Within ML-r²SCAN, Mg2Rh3In3 in No. 71 is found to have an interband part of Im ε(ω) at a photon energy of 0.5 eV of 50.